Output of a DFT surrogate for possibly hypothetical materials (not simulated directly).

BaSrCoCuN in C2/m, #12
functional: ML-r²SCAN
average linear thermal expansivity at T = 300 K: 12.8 ppm/°C

NbNi4B2 in Cmmm, #65
functional: ML-r2SCAN, quasi-harmonic to first order
mean linear thermal expansion coefficient at 300 K from r2SCAN: 8.7 ppm/°C

Ca3AuSn3 in C2/m, #12
functional: ML-r2SCAN, quasi-harmonic to first order
mean linear thermal expansion coefficient at 300 K from r2SCAN: 16.1 ppm/°C

Y5GePd3 in R-3m, #166
functional: ML-r²SCAN
average linear thermal expansivity at T = 300 K: 12.4 ppm/°C

La2Ga2Si3 in C2/m, #12
functional: ML-r2SCAN, quasi-harmonic to first order
mean linear thermal expansion coefficient at 300 K from r2SCAN: 11.5 ppm/°C

Ti6Fe16Sn7 in Fm-3m
functional: ML-r2SCAN, quasi-harmonic to first order
mean linear thermal expansion coefficient at 300 K from r2SCAN: 10.8 ppm/°C

GdNi3Al9 in R32, #155
functional: ML-r2SCAN, quasi-harmonic to first order
mean linear thermal expansion coefficient at 300 K from r2SCAN: 9.7 ppm/°C

Ba3Ca2Ni5Te10O35 in Ama2, #40
functional: ML-r²SCAN
average linear thermal expansivity at T = 300 K: 9.3 ppm/°C

Cd2Si2As3P in C2, #5
functional: ML-r²SCAN
average linear thermal expansivity at T = 300 K: 5.7 ppm/°C

V3MgN in Pm-3m
functional: ML-r²SCAN
average linear thermal expansivity at T = 300 K: 7.4 ppm/°C

Ni19Ge12 in C2, #5
functional: ML-r2SCAN, quasi-harmonic to first order
mean linear thermal expansion coefficient at 300 K from r2SCAN: 12.5 ppm/°C

Rb3OI in P42/n
functional: ML-r2SCAN, quasi-harmonic to first order
mean linear thermal expansion coefficient at 300 K from r2SCAN: 31.4 ppm/°C

ZnGeSb2 in C2/m
functional: ML-r2SCAN+rVV10
average linear thermal expansivity at T = 300 K: 11.9 ppm/°C

CuNiP4O12 in C2
functional: ML-r2SCAN, quasi-harmonic to first order
mean linear thermal expansion coefficient at 300 K from r2SCAN: 6.0 ppm/°C

Y2InTe4 in Fd-3m, #227
functional: ML-r2SCAN, quasi-harmonic to first order
mean linear thermal expansion coefficient at 300 K from r2SCAN: 12.0 ppm/°C

K2LiGaCu2Te10 in P-1
functional: ML-r2SCAN+rVV10, quasi-harmonic to first order
mean linear thermal expansion coefficient at 300 K from r2SCAN: 24.1 ppm/°C